Machine-learning estimates, not calculations

We ran ML-predicted r2SCAN+rVV10 on Rh (001) on top of CaMoO4 (001) (scheelite structure) (remark: this method failed a lab check: a work of adhesion's change between two substrates) and found that its work of separation is 1.2 J/m².
We ran ML-predicted r2SCAN+rVV10 on YCo5 (10-10)/Pb (111) and found that its work of separation is 2.6 J/m².
When InGaO3 (11-20)/ZnGa2Te4 (100) is calculated with ML-predicted r2SCAN+rVV10, the work of separation is 0.5 J/m².
When Cu3TaS4 (100)/CaWO4 (001) is calculated with ML-predicted r2SCAN+rVV10, the work of separation is 0.8 J/m².
We ran ML-predicted r2SCAN+rVV10 on P63/mmc Zr2InN(0001) on P63/mmc Sr(10-11) and found that its work of separation is 1.8 J/m².
When LaRh (010)/NbRh3 (110) is calculated with ML-predicted r2SCAN+rVV10, the work of separation is 3.3 J/m².
We ran ML-predicted r2SCAN+rVV10 on Ti5Te4 (110)/Sn (100) and found that its work of separation is 0.6 J/m².
We ran ML-predicted r2SCAN+rVV10 on bcc W (110)/PdGa (100) and found that its work of separation is 3.5 J/m².
When Zn (0001)/Ir3Si4 (100) is calculated with ML-predicted r2SCAN+rVV10, the work of separation is 2.1 J/m².
We ran ML-predicted r2SCAN+rVV10 on cubic ZnS (110)/LaFeO3 (100) and found that its work of separation is 1.2 J/m².
We ran ML-predicted r2SCAN+rVV10 on K3Sb (10-10)/BaPdS2 (110) and found that its work of separation is 0.7 J/m².
When P6222 NbGe2(0001) on Pm-3m BaMoO3(111) is calculated with ML-predicted r2SCAN+rVV10, the work of separation is 2.9 J/m².